Estimated by a model fitted to DFT

ML-predicted HSE06 predicts that the C_O-Be_i complex in α-Al2O3 (remark: shallow levels aren't counted) has a location of ε(+4/+2) above the valence band edge of 2.03 eV.

estimated HSE06 gives the first-neighbour pair formed by the Ag_Si substitutional defect and the B-on-Si substitution in diamond cubic Si (Fd-3m) (remark: shallow levels aren't counted) a 0/-1 level, VBM-referenced of 0.54 eV.

ML-predicted HSE06 gives a P_Si substitution next to Sr substituting for C in 3C-SiC (remark: shallow levels aren't counted) a thermodynamic 0/-1 level above the valence band of 2.12 eV.

estimated HSE06 predicts that the In_Sr-Ta_Sr pair in tetragonal SrTiO3 (I4/mcm) (remark: shallow levels aren't counted) has a transition level above valence band (+3/+2) of 3.07 eV.

ML-estimated HSE06 gives the C_Y-V_Y pair in cubic Y2O3 (Ia-3) (remark: shallow levels aren't counted) a thermodynamic -2/-4 level above the valence band of 4.85 eV.

ML-estimated HSE06 gives the Sb_Si-Y_Si complex in orthorhombic Si2N2O (remark: shallow levels aren't counted) a transition level for 0/-2 relative to the VBM of 4.52 eV.

ML-estimated HSE06 gives the Cl_P-W_In pair in zinc-blende InP (F-43m) (remark: shallow levels aren't counted) a E(+1/0) − E_VBM of 1.24 eV.

surrogate HSE06 gives a complex of a missing O atom and a Li interstitial in β-Ga2O3 (remark: shallow levels aren't counted) a +3/+1 thermodynamic level (from VBM) of 2.39 eV.

surrogate HSE06 predicts that the Cd_Ge-Sc_Ge pair in rutile GeO2 (remark: shallow levels aren't counted) has a (-2/-3) level measured from the valence band maximum of 1.95 eV.

surrogate HSE06 predicts that Li on Si's site next to Ta on Si's site in β-Si3N4 (P63/m) (remark: shallow levels aren't counted) has a transition level above valence band (+1/0) of 0.3 eV.

ML-predicted HSE06 gives the Al_W-Hf_W complex in 2H-WS2 (remark: shallow levels aren't counted) a -1/-2 thermodynamic level (from VBM) of 0.49 eV.

ML-HSE06 predicts that rhenium substituting for molybdenum next to interstitial sodium in bulk 2H-MoS2 (remark: shallow levels aren't counted) has a ε(+2/+1) referenced to the valence band edge of 0.58 eV.